# A fitted model's guesses for known or invented materials (not first-principles results)

Within ML-r2SCAN, amorphous indium tin zinc hafnium oxide (Sn/(In+Sn+Zn+Hf) = 0.29, Zn/(In+Sn+Zn+Hf) = 0.26, Hf/(In+Sn+Zn+Hf) = 0.06) (remark: a learned potential made the glass) is found to have a static dielectric constant of 16.
Within ML-r2SCAN, amorphous Hf–C–N (51 at.% Hf, 42 at.% C and 7 at.% N, 2.650 g/cc) (remark: a learned potential made the glass) is found to have a static dielectric constant of 16.